Surrogate-model predictions

We ran ML-estimated HSE06 hybrid DFT on the Fe-P pair (Fe_i–P_Ge) in zinc-blende Si0.5Ge0.5 (compositionally ordered alloy) (remark: shallow levels aren't counted) and found that its transition level above valence band (+1/0) is 1.1 eV. When Ni hopping between interstitial positions in 3C-silicon carbide in F-43m (doubly positive) is calculated with surrogate HSE06 hybrid DFT, the migration barrier is 2.88 eV. When Ba on Hf's site next to interstitial Fe in monoclinic HfO2 in P21/c is calculated with ML-HSE06 hybrid DFT, the binding energy (positive if they attract) (Ba_Hf(-1) + Fe_i(+3) → Ba_Hf–Fe_i(+2)) is 1.85 eV. We ran ML-predicted r2SCAN meta-GGA on Pd hopping between interstitial positions in bixbyite scandium oxide in Ia-3 (doubly positive) and found that its migration barrier is 1.89 eV. We ran surrogate HSE06 hybrid DFT on S on O's site next to Ti on Al's site in alpha-Al2O3 in R-3c (remark: shallow levels aren't counted) and found that its transition level above valence band (+5/+3) is 0.17 eV. We ran surrogate HSE06 hybrid DFT on the Mg-Au pair (Mg_C–Au_C) in cubic diamond (carbon) and found that its binding energy (positive if they attract) (Au_C(0) + Mg_C(0) → Au_C–Mg_C(0)) is 6.73 eV. When I hopping between interstitial positions in monoclinic zirconia in P2_1/c (singly positive) is calculated with ML-r2SCAN meta-GGA, the migration barrier is 1.87 eV. When Cu hopping between interstitial positions in wurtzite beryllium oxide in P6_3mc (doubly positive) is calculated with ML-predicted HSE06 hybrid DFT, the migration barrier is 0.92 eV.